ML estimates for real and hypothetical materials (not simulated directly):

Q: What does ML-r2SCAN+D3 give for amorphous Ge–Te (54 at.% Ge and 46 at.% Te) (remark: a learned potential made the glass)?
A: The formation energy is 0.06 eV atom⁻¹.

Q: What does ML-r2SCAN with HSE06 band edges give for Li$_\text{Zn}$ in Al$_{3}$VZn$_{7}$P$_{17}$ (space group No. 15) (Δμ at the growth limit of lowest defect ΔH$_{f}$) (remark: further charges may be stable)?
A: The defect formation energy at mid-gap is 0.50 eV.

Task: estimate the ML-r2SCAN+rVV10 result for BaLa$_{2}$O$_{4}$ (space group No. 12).
Answer: compression modulus 88 GPa

Task: estimate the ML-r²SCAN result for NaAl$_{8}$Cu$_{14}$Au$_{14}$(211) (space group No. 217).
Answer: work function φ 4.48 eV

Q: What does ML-r2SCAN+U+rVV10 and HSE06 give for BaYNiO4 (space group Pnma)?
A: The high-frequency dielectric constant ε$_{∞}$ is 5.22.

Task: estimate the ML-r²SCAN result for Y7ZrSc23O47 (space group P21/c) (at 300 K).
Answer: isotopically pure κ$_{ph}$ 5.3 W/m-K

Q: What does ML-HSE06+SOC give for In0.0625Ga0.9375As/In0.4375Ga0.5625As0.3125P0.6875 on Ge(110) (remark: this method failed a lab check)?
A: The valence band offset E$_{v}$(In$_{0.0625}$Ga$_{0.9375}$As) − E$_{v}$(In$_{0.4375}$Ga$_{0.5625}$As$_{0.3125}$P$_{0.6875}$) is 0.28 eV.

Task: estimate the ML-PBEsol+U result for In$_{2}$Sn$_{2}$O$_{5}$ (space group No. 12).
Answer: high-frequency dielectric constant ε$_{∞}$ 6.30

Q: What does ML-r²SCAN give for sodium in rhodium at 450 K?
A: The grain boundary segregation free energy is -0.79 eV.

Q: What does ML-r²SCAN give for NdFeAu$_{4}$ (space group No. 141)?
A: The formation enthalpy is -0.40 eV atom⁻¹.

Task: estimate the ML-r²SCAN result for the Be/ZnTe(110) metal-semiconductor junction.
Answer: energy per unit interface area 1.79 J m-2

Task: estimate the ML-r²SCAN result for Nb9Al4 (space group I4/m).
Answer: Drude plasma energy ħΩ_p 2.85 eV

Q: What does an ML model of a dielectric-dependent hybrid+SOC give for the BaGe$_{0.5}$Ti$_{0.5}$O$_{3}$/KTaO$_{3}$ interface grown on KNb$_{0.5}$Sb$_{0.5}$O$_{3}$(001) (remark: this method failed a lab check)?
A: The valence band offset E$_{v}$(BaTi$_{0.5}$Ge$_{0.5}$O$_{3}$) − E$_{v}$(KTaO$_{3}$) is 0.29 eV.

Q: What does ML-r2SCAN+rVV10 give for the Co(0001)/B-terminated W$_{2}$B(001) interface (remark: this method failed a lab check)?
A: The separation work is 4.55 J m-2.

Q: What does ML-r²SCAN give for GaSbSiSe2 (space group P63mc)?
A: The high-frequency dielectric constant ε$_{∞}$ (r2SCAN) is 8.7.

Q: What does ML-r²SCAN give for CsLuMg4S6 (space group R-3m) (temperature: 300)?
A: The directionally averaged lattice thermal conductivity κ$_{l}$ at 300 K for a monoisotopic composition (Peierls–Boltzmann equation, r2SCAN) is 7.1 W/m-K.